Estimates, from a fitted model

# ML-estimated effective mass of electrons [m₀]; ML-estimated band gap [electron-volts]; ML-estimated thermal conductivity κ [W/(m K)]
Sc3O4: 1.46 5.1 23
Na3PrS3: 0.69 3.1 1.8
HgSc2S3.2O0.8: 0.279 1.9 1.7
Pb0.99Eu0.01Te: 0.055 0.33 2.0
Pb0.1Sn0.9Se: 0.145 0.63 0.8
MnCr2Se4: 1.10 1.1 2.9
Ge0.5Si0.5As: 0.358 1.0 9
PrAl3Te6: 0.54 1.3 0.8
Cs3YS3: 0.52 3.4 0.72